crystal & space group & system & theory & remark & result \\
\hline
CdSnAsP & I212121 & Li on Cd's site & ML-HSE06 hybrid DFT & further charges may be stable & acceptor level (0/-) above E_v 0.01 eV \\
Ca6In3BiC2 & P-3m1 & - & ML-r2SCAN+rVV10 & - & enthalpy of formation -0.47 eV/atom \\
LaGaO3/NaSbO3 on PbZr0.5Ge0.5O3(001) & - & - & an ML model of a dielectric-dependent hybrid + spin-orbit coupling & this method failed a lab check & valence band offset (LaGaO3 relative to NaSbO3) 0.55 eV \\
C3H8AgN5O2 & P21 & vacant O site (Va_O), optimal growth conditions for forming the defect & ML-r2SCAN with HSE06 band edges & further charges may be stable & defect formation energy E^f for a mid-gap Fermi level 1.16 eV \\